Task: estimate the ML-DFT (r2SCAN) result for a neutral vacant S site in cubic PdBiS (P2₁3, #198) (S-rich).
Answer: formation energy 1.53 eV

Task: estimate the ML-DFT (r2SCAN) result for MoNi4 on β-Ga2O3(100).
Answer: interface energy 2.33 J/m²

Task: estimate the ML model of a learned potential result for amorphous Ge₀.₄₇Si₀.₀₅As₀.₁₅Se₀.₃₃.
Answer: density 4.60 g/cm³

Task: estimate the ML-hybrid DFT (HSE06) result for a vacant Te site in monoclinic Cu₃GaAl₂Te₆ (C2, #5) (remark: further charges may be stable).
Answer: transition level above valence band (0/-1) 0.96 eV

Task: estimate the ML-r2SCAN+U, with HSE06's ε∞ result for triclinic MgNb₂V₃InCuO₁₄ (P1̄, #2).
Answer: static dielectric constant 22.5

Q: What does ML-r2SCAN+rVV10 give for a film of Sr(111) on Ti-terminated PbTiO₃(100) (remark: this method failed a lab check)?
A: The work of separation is 1.89 J/m².

Q: What does ML-hybrid DFT (HSE06) give for orthorhombic Al₂Mo₄O₉ (Immm, #71)?
A: The predicted band gap is 2.34 eV.

Q: What does ML-r2SCAN+U give for RhTi2V3(PO4)6 (P1)?
A: The formation energy is -2.55 eV per atom.

Q: What does ML-DFT (r2SCAN) give for the Ru–Sb antisite pair in tetragonal TiRuSb (P4/nmm, #129) (charge: 0)?
A: The energy to exchange two nearby atoms is 2.79 eV.

Q: What does ML-DFT (r2SCAN) give for a (101̄4)-oriented surface of rhombohedral TlBa₂TaO₆ (R3̄, #148)?
A: The ionization energy is 5.94 eV.

Task: estimate the ML-r2SCAN+rVV10 result for rhombohedral Rb₄KTl₃Br₈ (R3̄m, #166).
Answer: hole mass 3.9 m_e

Task: estimate the ML-DFT (r2SCAN) result for rhombohedral Cu₃Pd₆Pt₄Au₂ (R3, #146).
Answer: shear modulus 51 GPa

Q: What does an ML model of a dielectric-dependent hybrid with spin–orbit coupling give for NaTa0.25Sb0.75O3/CaSn0.5Ge0.5O3 on NaNbO3(001) (remark: this method failed a lab check)?
A: The electron barrier from the first layer into the second is 0.46 eV.

Q: What does ML-hybrid DFT (HSE06) give for InTeP2Rh2 (Aem2)?
A: The formation energy is -0.53 eV per atom.

Q: What does ML-r2SCAN+rVV10 give for rhombohedral Li₂SeBr₆ (R3̄, #148)?
A: The bulk modulus is 18.2 GPa.

Q: What does ML-HSE06 on a learned potential's paths give for Zn vacancy migration in tetragonal zinc germanium phosphide (I4̄2d, #122) (ion charge: 2, path: the easiest)?
A: The migration barrier is 1.51 eV.

Task: estimate the ML-HSE06 with spin–orbit coupling result for GaAs/HgMgS (Hg fraction 0.5625), coherently strained to (001)-oriented InAs (remark: this method failed a lab check).
Answer: electron barrier from the first layer into the second -0.09 eV

Q: What does ML-r2SCAN+rVV10 give for a film of Os(0001) on Al₂SiO₅(001) (remark: this method failed a lab check)?
A: The work of separation is 1.04 J/m².

Q: What does ML-r2SCAN+rVV10 with HSE06 band edges give for P4/nmm PbBrF(001) on F-43m CdTe(110)?
A: The valence offset (film less substrate) is -2.12 eV.

Task: estimate the ML-r2SCAN+rVV10 with HSE06 band edges result for R-3m Th3N4(01-15) on P42/mnm TiO2(101).
Answer: valence offset (film less substrate) 1.98 eV

Task: estimate the ML-DFT (r2SCAN) result for the Sr–Pd antisite pair in hexagonal SrPd₅ (P6/mmm, #191) (charge: 0).
Answer: energy to exchange two nearby atoms 2.94 eV

Q: What does ML-hybrid DFT (HSE06) give for ZrNbSe4 (P2/m)?
A: The predicted band gap is 0.00 eV.

Q: What does ML-DFT (r2SCAN) give for a-HfO₂ with an Os₃Ti metal gate (remark: a learned potential made the glass)?
A: The unrelaxed work of separation is 3.09 J/m².

Q: What does ML-RPBE give for the (1-10) surface of C12H19N5O2 (P-1)?
A: The adsorption energy of O by RPBE is 2.24 eV.